Estimated by a model fitted to DFT

a film of NiS (02-21) on Hf5Ge3 (10-10) was studied in ML-predicted r²SCAN+rVV10, where its interface separation energy equals 3.59 J m⁻².
a film of Pd4Se (001) on hexagonal GaN (10-10) was studied in ML-predicted r²SCAN+rVV10 (remark: this method failed a lab check: work of separation), where its interface separation energy equals 2.33 J m⁻².
a film of tetragonal GeO2 (100) on Zn2V2O7 (110) was studied in ML-predicted r²SCAN+rVV10, where its interface separation energy equals 0.92 J m⁻².
Within ML-predicted r²SCAN+rVV10, a film of TbHg (111) on fcc Co (111) is found to have an interface separation energy of 3.11 J m⁻².
Within ML-predicted r²SCAN+rVV10, Hf(0001) on HfN(110) (rock salt structure) (remark: this method has passed no lab check, and failed one on pairs that react) is found to have a work of interfacial separation per unit area of 3.76 J m⁻².
Within ML-predicted r²SCAN+rVV10, a film of Pt (100) on CuAu (101) is found to have an interface separation energy of 3.52 J m⁻².
Within ML-predicted r²SCAN+rVV10, P4/mmm CoPt(001) on I4/mcm Hf2Ge(101) is found to have an interface separation energy of 4.29 J m⁻².
a film of HfW2 (111) on Pt2Si3 (0001) was studied in ML-predicted r²SCAN+rVV10, where its interface separation energy equals 4.54 J m⁻².
Within ML-predicted r²SCAN+rVV10, a film of Co2MnGe (110) on Pd20Te7 (01-12) is found to have an interface separation energy of 2.89 J m⁻².
a film of BaZnOS (110) on CdSnAs2 (101) was studied in ML-predicted r²SCAN+rVV10, where its interface separation energy equals 0.92 J m⁻².
Within ML-predicted r²SCAN+rVV10, Cmcm CaAg(010) on Pnma BaCu2Se2(101) (remark: this method failed a lab check: work of separation) is found to have an interface separation energy of 1.19 J m⁻².
a film of LiCl (100) on BaAgSb (10-10) was studied in ML-predicted r²SCAN+rVV10, where its interface separation energy equals 0.36 J m⁻².